| crystal | method | remark | work of separation [J/m²] |
|---|---|---|---|
| Sr(111) on PtSi(111) (MnP structure) | ML-r2SCAN+rVV10 | this method failed a lab check | 2.4 |
| Ca(111) on a BeO(10$\bar{1}$0) substrate | ML-r2SCAN+rVV10 | this method failed a lab check | 0.7 |
| Sr(111) on BeAl2O4(100) (olivine structure) | ML-r2SCAN+rVV10 | this method failed a lab check | 1.7 |
| Ca(111) on a Cu$_{2}$O(111) substrate | ML-r2SCAN+rVV10 | this method failed a lab check | 2.7 |
| K(110) on Pb-ended PbTiO3(100) (tetragonal perovskite structure) | ML-r2SCAN+rVV10 | this method failed a lab check | 0.5 |
| In(101) on Ta2Si(112) (CuAl2 structure) | ML-r2SCAN+rVV10 | this method failed a lab check | 2.4 |
| Ce(001) on a LiYF$_{4}$(112) substrate | ML-r2SCAN+rVV10 | this method failed a lab check | 0.7 |
| TiN(001) on a NbN(110) substrate | ML-r2SCAN+rVV10 | this method failed a lab check | 2.5 |
| Ir(111) on a NiGe(011) substrate | ML-r2SCAN+rVV10 | this method failed a lab check | 3.1 |
| Ca(111) on ZnWO4(010) (wolframite structure) | ML-r2SCAN+rVV10 | this method failed a lab check | 2.0 |
| Al(111) on an YAlO$_{3}$(010) substrate | ML-r2SCAN+rVV10 | this method failed a lab check | 2.0 |
| Ag(001) on CaSnO3(001) (orthorhombic perovskite structure) | ML-r2SCAN+rVV10 | this method failed a lab check | 1.0 |
| K(110) on a MgGa$_{2}$O$_{4}$(001) substrate | ML-r2SCAN+rVV10 | this method failed a lab check | 0.5 |
| Ru(0001) on a CoSi(001) substrate | ML-r2SCAN+rVV10 | this method failed a lab check | 4.4 |
| K(110) on a polar orthorhombic hafnia-structured ZrO$_{2}$(110) substrate | ML-r2SCAN+rVV10 | this method failed a lab check | 0.7 |
| Re(0001) on IrO2(110) (rutile structure) | ML-r2SCAN+rVV10 | this method failed a lab check | 3.2 |